Estimates, from a fitted model

For each compound: ML-estimated E_g [eV]; ML-estimated volume per atom [Å³ per atom]; ML-estimated linear expansion coefficient [10⁻⁶ K⁻¹]
Sr3Cu3PbS8O27, 2.97 13.06 12.2
Lu2Cu2Se5, 1.28 22.4 12.0
BaCo2B2O6, 3.07 11.90 12.0
NaTmSiS4, 3.48 22.4 14.2
Y6Ni3Be2O14, 3.24 11.48 10.8
Mg0.95Be0.05Te, 3.53 32.1 5.4
CuCr0.25Mo0.75O2, 1.83 11.62 7.0
RbSmHgSe3, 2.34 29.9 18.2